Surrogate-model predictions

estimated HSE06 run on 4H-SiC (space group P63mc), Bi on C's site next to interstitial K finished: binding energy of the complex (neutral defects, positive = bound) = 1.45 eV
ML-predicted HSE06 run on ceria (CeO2) (space group Fm-3m), B on Ce's site next to interstitial Li (remark: shallow levels aren't counted) finished: transition level ε(0/-1) measured down from the CBM = 0.39 eV
surrogate HSE06 run on beta-Ga2O3, Nb-H pair (Nb_{Ga}–H_{i}) (remark: shallow levels aren't counted) finished: transition level ε(+3/+2) measured from the VBM = 2.5 eV
surrogate HSE06 run on cubic In2O3, Ca-Sc pair (CaIn–ScIn) (remark: shallow levels aren't counted) finished: transition level ε(0/-1) measured from the VBM = 0.89 eV
surrogate HSE06 run on monoclinic HfO2, B-vacancy pair (BHf–VO) (remark: shallow levels aren't counted) finished: transition level ε(0/-1) measured down from the CBM = 1.3 eV
estimated HSE06 run on w-AlN, B-O pair (BAl–ON) finished: binding energy of the complex ((B_{Al}–O_{N})[-1] formed from B_{Al}[0] + O_{N}[-1], positive = bound) = 0.9 eV
ML-estimated HSE06 run on anatase TiO2 (space group I41/amd), C on Ti's site next to Li on Ti's site (remark: shallow levels aren't counted) finished: transition level ε(-1/-3) measured from the VBM = 1.66 eV
ML-estimated HSE06 run on corundum (Al2O3), F-Ta pair (FO–TaAl) (remark: shallow levels aren't counted) finished: transition level ε(0/-1) measured from the VBM = 6.56 eV
estimated HSE06 run on rhombohedral LaAlO3, Mo_{i} diffusion, 2+ charge state finished: migration barrier = 1.72 eV
estimated HSE06 run on cubic ZnSe, Nb-Si pair (NbZn–SiZn) finished: binding energy of the complex (n-type limit, EF = Ec, positive = bound) = 0.32 eV
ML-HSE06 run on low quartz (SiO2), F-Li pair (F_{i}–Li_{i}) (remark: shallow levels aren't counted) finished: transition level ε(+1/0) measured from the VBM = 0.77 eV
surrogate HSE06 run on α-quartz GeO2 (space group P3121), Ga-Lu pair (GaGe–LuGe) finished: binding energy of the complex ((Ga_{Ge}–Lu_{Ge})[-2] formed from Ga_{Ge}[-1] + Lu_{Ge}[-1], positive = bound) = -0.79 eV